Approximate values from a learned model for real and hypothetical materials (not calculations).

[ML-DFT-r2SCAN] Nb4Ge2AsSe (space group P-6m2, hexagonal): R(650 nm) = 51.0 %
[ML-DFT-r2SCAN] CaLaBi3OS6 (space group P2_1, monoclinic): maximum e33 over all directions = 1.71 C/m²
[ML-DFT-r2SCAN] Ba3Ge2Se2 (space group P2/c, monoclinic): Debye temperature from the mean lattice vibrational frequency = 198 K
[ML-r2SCAN+rVV10 shifted to the HSE06 gap] Rb2LiScI6 (space group P-3m1): direct absorption coefficient at 589 nm = 0.0 per μm